Compound; Space group; Theory; Result
C₂H₆N₈O₃Pb; P2₁/c; ML-GW (G0W0@r2SCAN); estimated band-gap energy (incl. SOC) 6.15 eV
Si3Ge2Ru15; R-3; ML-r2SCAN+rVV10; elastic modulus (E) 304 GPa